Estimated by a model fitted to DFT

According to surrogate r2SCAN, Ca migration by the interstitial mechanism in LaAlO3 (R-3c) (rhombohedral, charge +2) has a migration barrier of 1.49 eV.